Machine-learning estimates, not calculations

compound; space group; case; method; remark; result
zinc-blende SiGe; -; Sb_Si-Cu_i pair, an ordered alloy; ML-HSE06; -; binding energy of the complex formed via Sb_Si(+1) + Cu_i(-1) → Sb_Si–Cu_i(0) 0.53 eV
wurtzite AlN; P63mc; As on the N sublattice in the first coordination shell of the V_N defect; surrogate HSE06; shallow levels aren't counted; position of the +1/0 level above the VBM 3.91 eV
zinc-blende ZnS; F-43m; Hf on Zn's site next to Hf on Zn's site; ML-estimated HSE06; -; binding energy of the complex formed via Hf_Zn(0) + Hf_Zn(0) → Hf_Zn–Hf_Zn(0) 0.65 eV
hexagonal La2O3; -; single Te atom replacing O adjacent to substitutional Ge on the La site; ML-HSE06; -; pair binding energy at total charge +5 1.28 eV
θ-Al2O3; -; substitutional Nb on the Al site directly beside one C atom in place of a host O atom; ML-predicted HSE06; shallow levels aren't counted; energy of the -1/-2 transition above the valence band top 5.8 eV
bulk 2H-MoS2; -; substitutional Ti on the Mo site directly beside Y substituting for Mo; surrogate HSE06; shallow levels aren't counted; -1/-2 charge-state transition energy above the VBM 0.56 eV
2H-WS2; -; one Re atom in place of a host W atom and Ca at a site normally held by W on neighbouring sites; ML-estimated HSE06; -; equilibrium binding energy at mid-gap 1.08 eV
zinc-blende AlAs; -; +2 state of Mo_i; ML-predicted r2SCAN; -; energy barrier for diffusion (excluding formation) 1.41 eV
alpha-Ge; -; Fe_i interstitial beside tellurium substituting for germanium; estimated HSE06; -; binding energy (positive if they attract) (Te_Ge(+2) + Fe_i(0) + e⁻ → Te_Ge–Fe_i(+1)) 0.17 eV
α-quartz SiO2; P3221; Nb at a site normally held by Si next to a single H interstitial; surrogate HSE06; -; binding energy (attraction positive) for Nb_Si(0) + H_i(+1) → Nb_Si–H_i(+1) 0.42 eV
β-Si3N4; P63/m; nearest-neighbour pair of In on the Si sublattice and C occupying one N site; ML-HSE06; -; charge-neutral pair binding energy 1.69 eV
4H-SiC; -; vacancy-mediated vanadium diffusion on the Si sublattice, +1 charge state; ML-predicted DFT-HSE06; -; migration barrier 5.44 eV
wurtzite BeO; -; In on the Be site next to a Lu_Be substitution; ML-HSE06; -; reaction energy gain for In_Be(+1) + Lu_Be(+1) → In_Be–Lu_Be(+2) -0.65 eV
zircon, ZrSiO4; -; carbon atom occupying an oxygen site paired with titanium substituting for silicon; ML-HSE06; -; E_B (neutral) 0.41 eV
monoclinic HfO2; -; interstitial P, q = +1; ML-predicted HSE06; -; migration enthalpy 2.37 eV
zinc-blende InP; F-43m; complex of substitutional Be on the In sublattice and Na substituting for In; ML-HSE06; shallow levels aren't counted; transition level for -1/-2 relative to the VBM 0.54 eV
2H-WSe2; P63/mmc; substitutional Ge on the W site paired with Mo substituting for W at nearest-neighbour distance; ML-predicted HSE06; -; binding energy (positive if they attract) (Ge_W(-1) + Mo_W(0) → Ge_W–Mo_W(-1)) -0.16 eV
zinc-blende GaP; -; Si substituting for Ga with one Nb atom in place of a host Ga atom as its nearest neighbour; surrogate HSE06; shallow levels aren't counted; location of ε(+3/+2) above the valence band edge 0.22 eV
Si; Fd-3m; Ag_Si–V_Si pair, q = +1, diamond-cubic; estimated HSE06; -; energy barrier for diffusion (excluding formation) 1.3 eV
orthorhombic Si2N2O; -; 0 state of the interstitial Ru atom; ML-estimated HSE06; -; rate-limiting migration barrier 0.72 eV
monoclinic ZrO2; -; complex of iron replacing a zirconium atom and interstitial sodium; ML-predicted HSE06; -; binding energy with pair and constituents neutral 4.52 eV
wurtzite GaN; P63mc; nearest-neighbor pair of interstitial Be and a missing Ga atom; ML-estimated HSE06; -; reaction energy gain for v_Ga(-1) + Be_i(+2) → v_Ga–Be_i(+1) 3.5 eV
alpha-SnO; P4/nmm; nearest-neighbour pair of the C-on-O substitution and the Sc_Sn substitutional defect; ML-estimated HSE06; -; binding energy in the neutral charge state 0.56 eV
InGaZnO4; P2/m; Cd_Ga-Ti_Zn pair, an ordered alloy; ML-HSE06; -; binding energy for E_F pinned at the conduction band's bottom 0.81 eV
alpha-quartz GeO2; P3121; B on Ge's site next to Ti on Ge's site; estimated HSE06; -; binding energy for E_F pinned at the host's own trapped hole's level 0.29 eV
MgO; Fm-3m; Nb in interstitial configuration carrying total charge 0, rock-salt; surrogate r2SCAN; -; energy barrier for diffusion (excluding formation) 0.84 eV
wurtzite ZnO; -; complex of yttrium at a zinc site and an extra, interstitial nitrogen atom; surrogate HSE06; shallow levels aren't counted; transition level above valence band (+2/+1) 0.36 eV
bixbyite In2O3; -; Fe on In's site next to Zn on In's site; ML-estimated HSE06; -; binding energy associated with Fe_In(0) + Zn_In(+1) → Fe_In–Zn_In(+1) 0.42 eV
Cu2O; Pn-3m; diffusing Mn interstitials in charge state +2, cuprite; estimated r2SCAN; -; migration energy 0.41 eV
cubic diamond (C); -; one Fe atom in place of a host C atom in the first coordination shell of a single Te atom replacing C; ML-predicted HSE06; shallow levels aren't counted; -1/-2 thermodynamic level (from VBM) 5.24 eV
anatase TiO2; -; nearest-neighbor pair of a fluorine atom at an interstitial site and magnesium on the titanium site; ML-HSE06; shallow levels aren't counted; 0/-1 level below the conduction band minimum 2.53 eV
rhombohedral LaAlO3; -; Li in place of one La atom paired with substitutional Na on the La sublattice; estimated HSE06; -; binding energy (positive if they attract) (Li_La(-1) + Na_La(-2) → Li_La–Na_La(-3)) 0.06 eV